compound & method & interface energy [J/m²] \\
\hline
LaPd3 on BP(001) & ML-DFT (r2SCAN) & 0.5 \\
erbium monosilicide/InGaP$_{2}$(001) interface & ML-DFT (r2SCAN) & -0.6 \\
CaPb$_{3}$/aluminum arsenide (001) interface & ML-DFT (r2SCAN) & 0.1 \\
dihafnium silicide/6H-SiC(0001) interface & ML-DFT (r2SCAN) & 1.7 \\
gold/SiGe(001) interface & ML-DFT (r2SCAN) & 0.3 \\
NbIr on AlGaN2(0001) & ML-DFT (r2SCAN) & 1.1 \\
Sc$_{5}$Si$_{3}$/silicon(001) interface, with Cl segregation & ML-DFT (r2SCAN) & 0.3 \\
thulium/InAlAs$_{2}$(001) interface & ML-DFT (r2SCAN) & -2.9 \\
Nb$_{3}$Ga$_{2}$/3C-SiC(001) interface & ML-DFT (r2SCAN) & 2.2 \\
nickel/6H-SiC(0001) interface & ML-DFT (r2SCAN) & 1.0 \\
dihafnium silicide/InAlP$_{2}$(001) interface & ML-DFT (r2SCAN) & 0.3 \\
nickel arsenide/SiGe(110) interface & ML-DFT (r2SCAN) & 0.7 \\
RuZn$_{3}$/cadmium sulfide (000$\bar{1}$) interface & ML-DFT (r2SCAN) & 0.6 \\
yttrium monotelluride/aluminum nitride (10$\bar{1}$0) interface & ML-DFT (r2SCAN) & 1.4 \\
LaIr$_{5}$/silicon(001) interface, with Ir segregation & ML-DFT (r2SCAN) & -1.4 \\
indium/N-terminated diamond(001) interface & ML-DFT (r2SCAN) & 3.4 \\
Pt$_{2}$Ga$_{3}$/aluminum nitride (10$\bar{1}$0) interface & ML-DFT (r2SCAN) & 1.9 \\
W on AlGaSb2(110) & ML-DFT (r2SCAN) & 1.7 \\
hafnium nitride/Cd$_{2}$SeTe(110) interface & ML-DFT (r2SCAN) & 0.9 \\
titanium aluminum carbide 312/silicon(111) interface & ML-DFT (r2SCAN) & -1.0 \\
TaSn$_{2}$/boron phosphide (001) interface & ML-DFT (r2SCAN) & 1.3 \\
VCoSi on AlGaN2(000-1) & ML-DFT (r2SCAN) & 2.3 \\
Hf3Si2 on ZnSe(001) & ML-DFT (r2SCAN) & 0.3 \\
ErGa$_{2}$/aluminum phosphide (001) interface & ML-DFT (r2SCAN) & 0.4 \\
gadolinium hexaboride/gallium nitride (0001) interface & ML-DFT (r2SCAN) & 1.4 \\
NbAu$_{2}$/silicon(111) interface & ML-DFT (r2SCAN) & 0.8 \\
HfRu/zinc telluride (110) interface & ML-DFT (r2SCAN) & 1.1 \\
TaNi2 on GaP(001) & ML-DFT (r2SCAN) & 0.8 \\
Ag$_{3}$Sn/3C-SiC(001) interface & ML-DFT (r2SCAN) & 1.8 \\
ScGa on InGaAs2(001) & ML-DFT (r2SCAN) & -0.5 \\
Fe$_{3}$Ge/silicon(001) interface, with S segregation & ML-DFT (r2SCAN) & 1.9 \\
MgEr/Cd$_{2}$SeTe(001) interface & ML-DFT (r2SCAN) & -1.7 \\